Neural-network predictions for real and hypothetical materials (not calculations)

ScMn4Zn8 in I4/mmm, No. 139, V_Sc⁰ center, under scandium-rich conditions
functional: ML-r2SCAN
defect formation energy: 2.9 eV

Ag2CdSnS4 in Pc, Al on Sn's site, in the growth that favours it most
functional: ML-r²SCAN+rVV10 with HSE06 band edges
remark: further charges may be stable
formation energy with Fermi level in mid gap: 0.5 eV

AlAs0.375Sb0.625/In0.75Ga0.25As on InP(001)
functional: ML-HSE06 + spin-orbit coupling
remark: this method failed a lab check
electron barrier from the first layer into the second: -1.0 eV

1L GaTe/NbC (100)
functional: ML-r²SCAN+rVV10 with HSE06 band edges
remark: this method failed a lab check
electron barrier: 0.3 eV

magnesium silicon nitride in I-42d, No. 122, Zn_Mg center
functional: ML-HSE06
remark: further charges may be stable
transition level above valence band (+1/0): 0.4 eV

YHfO2 in Fd-3m
functional: ML-r2SCAN
energy of formation: -2.9 eV per atom

Bi2TeO6 (110) with a PtSi (011) overlayer
functional: ML-r²SCAN+rVV10
remark: this method failed a lab check
work of separation: 2.7 J/m²

monolayer MoTe2 on Mo(100)
functional: ML-r²SCAN+rVV10
unrelaxed work of separation: 2.1 J/m²

As2Ga2Ge in C2/m, No. 12
functional: ML-r2SCAN
plasma frequency: 1.9 eV

Ge73S14Sn13 glass
functional: ML-r²SCAN+rVV10
remark: a learned potential made the glass
Young's modulus: 67 GPa

Ca3V12O29(BO3) in P1, No. 1
functional: ML-HSE06
predicted band gap: 2.0 eV

Ti6TaNb2 in Amm2, No. 38, (102) surface plane
functional: ML-RPBE
adsorption energy of N by RPBE: -3.0 eV